Compound, Space group, Method, Remark, Result
GeSe monolayer supported on CoSi2(110), -, ML-r2SCAN+rVV10, -, rigid work of separation 1.9 J/m^2
V3Si(100) [Pm-3n]/RuSi(100) [P213] stack, -, ML-r2SCAN+rVV10 with HSE06 band edges, this method failed a lab check, barrier height ΦBn 0.4 eV
orthorhombic SnZnBaS4, Ama2, ML-r2SCAN+rVV10, without LO-TO splitting, maximum zone-center phonon frequency (no LO-TO splitting) 380 cm⁻¹
orthorhombic Sn3In8Sr3(011) slab, Immm, an ML model of the study of adsorption in HSE06+D4 (starting from r2SCAN+D4's structures), -, ΔE_ads(CO) at the HSE06-D4 level -0.4 eV